# Learned estimates of DFT results for materials that may not exist

compound, method, remark, hole barrier from the film into the substrate [eV]
cubic GaN(110)/CdAs2O6(10-11), ML-r²SCAN+rVV10 with HSE06 band edges, -, 2.0
P-3m1 Tm2O2S(0001) on R-3m Sb2Te3(0001), ML-r²SCAN+rVV10 with HSE06 band edges, 4f levels left out, -1.1
PtP2(100)/Bi2TeO5(100), ML-r²SCAN+rVV10 with HSE06 band edges, -, 1.6
KF(100)/BaMg2As2(0001), ML-r²SCAN+rVV10 with HSE06 band edges, -, -6.1
R-3m RbErO2(0001) on P3221 SiO2(10-10), ML-r²SCAN+rVV10 with HSE06 band edges, 4f levels left out, 5.1
P4/nmm CaHI(001) on Pnma GeS(100), ML-r²SCAN+rVV10 with HSE06 band edges, -, -1.6
MgSe(100)/La2Zr2O7(110), ML-r²SCAN+rVV10 with HSE06 band edges, -, 2.2
Ar(100)/Sr2NBr(10-14), ML-r²SCAN+rVV10 with HSE06 band edges, -, -7.0
"Bi2O2Se(112)/tetragonal ZrO2(001), coincidence cell 3", ML-r²SCAN+rVV10 with HSE06 band edges, -, 3.1
FeP2(101)/hexagonal Si3N4(0001), ML-r²SCAN+rVV10 with HSE06 band edges, -, 0.8
F-43m InAs(110) on F-43m BP(110), ML-r²SCAN+rVV10 with HSE06 band edges, -, -0.1
GeSe(001)/P(010), ML-r²SCAN+rVV10 with HSE06 band edges, -, -0.3
Ta2O5(110)/BeS(110), ML-r²SCAN+rVV10 with HSE06 band edges, -, -1.8
SrTiO3(110)/cubic GeTe(100), ML-r²SCAN+rVV10 with HSE06 band edges, -, -3.4
"Fm-3m Mg2Sn(111) on P21/c Pb2O3(10-1), fit 2", ML-r²SCAN+rVV10 with HSE06 band edges, -, 1.8
"Sb2S3(100)/Ar(100), coincidence cell 2", ML-r²SCAN+rVV10 with HSE06 band edges, -, 5.3
Pnma Mg2SiO4(100) on P-3m1 SnSe2(0001), ML-r²SCAN+rVV10 with HSE06 band edges, -, -0.3
Ca3SnO(110)/rhombohedral Ga2O3(10-11), ML-r²SCAN+rVV10 with HSE06 band edges, -, 4.7
"Ba4As2O(101)/TeO3(0001), coincidence cell 3", ML-r²SCAN+rVV10 with HSE06 band edges, -, 3.0
BeS(110)/InGaAs2(100) [zincblende (110)], ML-r²SCAN+rVV10 with HSE06 band edges, -, -1.9
TlInS2(0001)/LaRhO3(100), ML-r²SCAN+rVV10 with HSE06 band edges, -, 0.6
BeF2(10-10)/PbSe(111), ML-r²SCAN+rVV10 with HSE06 band edges, -, -7.1
"Ba4As2O(001)/Na3As(10-10), coincidence cell 2", ML-r²SCAN+rVV10 with HSE06 band edges, -, 0.1
R-3 CaSnO3(10-14) on R3m GeTe(11-20), ML-r²SCAN+rVV10 with HSE06 band edges, -, -3.8
RbBr(100)/InN(10-10), ML-r²SCAN+rVV10 with HSE06 band edges, -, -2.1
BaTe(100)/hexagonal BN(0001), ML-r²SCAN+rVV10 with HSE06 band edges, -, 2.4
"NaMgF3(010)/InP(100), coincidence cell 2", ML-r²SCAN+rVV10 with HSE06 band edges, -, -5.1
Zn3Mo2O9(001)/ThSiO4(100), ML-r²SCAN+rVV10 with HSE06 band edges, -, 0.6
P4/nmm PrOCl(001) on Fm-3m Xe(100), ML-r²SCAN+rVV10 with HSE06 band edges, 4f levels left out, 0.2
"Fm-3m Na2O(111) on I4/mmm Ba2SnO4(001), fit 2", ML-r²SCAN+rVV10 with HSE06 band edges, -, 0.6
ZnWO4(010)/NaHoS2(0001), ML-r²SCAN+rVV10 with HSE06 band edges, 4f levels left out, -3.4
I-42d AgGaSe2(101) on Fddd RuGa2(111), ML-r²SCAN+rVV10 with HSE06 band edges, -, -1.2